Learned estimates of DFT results (not calculations):

## rutile-type GeO2(110) with a CuAu(101) overlayer
ML-r2SCAN+rVV10 with HSE06 band edges results
electron barrier: 0.52 eV

## BeAl2O4(101) with a RuAl(110) overlayer
ML-r2SCAN+rVV10 with HSE06 band edges results
electron barrier: 4.51 eV

## Co(0001) on LaAlO3(10−14) (rhombohedral perovskite structure)
ML-r2SCAN+rVV10 with HSE06 band edges results
electron barrier: 1.56 eV

## MgWO4(−111) with a Ti(0001) overlayer
ML-r2SCAN+rVV10 with HSE06 band edges results
electron barrier: 0.70 eV

## LiCl(001) with a Pt3Sn(111) overlayer
ML-r2SCAN+rVV10 with HSE06 band edges results
electron barrier: 4.60 eV

## Au(001) on CaO(110) (rock salt structure)
ML-r2SCAN+rVV10 with HSE06 band edges results
electron barrier: 2.82 eV

## Cu(111) on KBr(110) (rock salt structure)
ML-r2SCAN+rVV10 with HSE06 band edges results
electron barrier: 2.30 eV

## BaO(001) with an Ir(001) overlayer
ML-r2SCAN+rVV10 with HSE06 band edges results
electron barrier: 1.61 eV

## α-cristobalite-type SiO2(111) with a Cd(0001) overlayer
ML-r2SCAN+rVV10 with HSE06 band edges results
electron barrier: 4.55 eV

## Ti-terminated CaTiO3(010) with a Ta(110) overlayer
ML-r2SCAN+rVV10 with HSE06 band edges results
electron barrier: 0.28 eV

## LiCl(001) with an AgMg(110) overlayer
ML-r2SCAN+rVV10 with HSE06 band edges results
electron barrier: 3.43 eV

## B2O3(01−11) with a Ti(0001) overlayer
ML-r2SCAN+rVV10 with HSE06 band edges results
electron barrier: 3.19 eV